Rough figures, taken from calculations and perturbed at random.

The approximate HSE06 value of the valence band step from GaAs to AlAs for the interface of AlAs on GaAs(001) is about -0.60 eV.
According to approximate r2SCAN, the energy of the highest saddle point for an impurity jump for migration of the $\mathrm{Mn_{W}}$–$\mathrm{V_{W}}$ pair in bcc W equals about 1.4 eV.
Using approximate HSE06, we find that the band offset shift (In$_{0.5}$Ga$_{0.5}$As − InP) for As- or P-site N at the In$_{0.5}$Ga$_{0.5}$As-on-InP(001) interface (1.43×10¹⁴ cm⁻²) is 0.0 eV.
Turning to P in place of N at the interface of Al0.25Ga0.75N on GaN(0001) (0.71×10¹⁴ per cm²), the approximate r2SCAN band offset shift (Al$_{0.25}$Ga$_{0.75}$N − GaN) amounts to 0.0 eV.
System: interstitial carbon diffusion in rock-salt MgO (q=0, unpaired electrons: 2); functional: approximate HSE06; migration barrier for 3D percolation: 3.25 eV.
The value we adopt for the approximate PBE0 association energy (positive = bound) for $\mathrm{Mg_{Si}}^{2-}$ + $\mathrm{Sn_{Si}}^{0}$ -> ($\mathrm{Mg_{Si}}$-$\mathrm{Sn_{Si}}$)$^{2-}$ of a pair made of a magnesium atom occupying a silicon lattice site and a tin atom occupying a silicon lattice site ($\mathrm{Mg_{Si}}$–$\mathrm{Sn_{Si}}$) in α-quartz SiO$_{2}$ is about 0.3 eV.
